Estimates, from a fitted model

# ML-estimated electrical resistivity [μΩ cm]; ML-estimated thermal conductivity λ [W/(m K)]
LiCa3N, 34.5 24.5
SrCo2Ga9, 24.7 31.8
YRu₂P₂, 48.5 20.9
Sr2YbCu3O7, 82 4.55
Al2P, 20.0 36.5
NiPd₃, 9.0 84
Nd₃Co₈N₄, 143 5.9
CdPd₃N, 52 16.3
cubic Na₃Ge₂Pt (space group Fd3̄m), 82 10.1
BaV₂Fe₉, 152 7.3
orthorhombic NbP₂Rh (space group Pnma), 137 11.3
Dy₂Cu₂Pb, 40.9 19.4
SiTiMoC, 45.4 25.4
Fe₁₃C₉, 127 13.9
Ba0.85Ca0.15Cr2As2, 130 7.8
Re₀.₉W₀.₁O₃, 16.4 53
Sc₃Rh₄P₁₃, 146 8.6
Ce₃InC₀.₉₃₄N₀.₀₂₂₅O₀.₀₀₂₅, 160 1.65
Rh₃Sr₂S₂, 64 12.0
Bi₂Ni, 44.8 17.7
ErRh₂O₂C, 116 7.8
Cu₂InC, 26.8 27.2
Sb3Y, 57 14.4
Ge4Ru4Zr3, 124 10.4
Zr₂SN, 39.5 28.2
tetragonal NaAl₀.₉₉Ga₀.₀₁Si (space group P4/nmm), 1916 4.20
SrTbSi₄IrPt₃, 78 11.8
Ba₂Rh, 90 6.6
CuEuRh, 52 16.6
Ca₂O, 9.7 78
HoCr₂Si₄, 152 5.4
CeRu₂Ge₁.₇Ga₀.₃, 115 5.3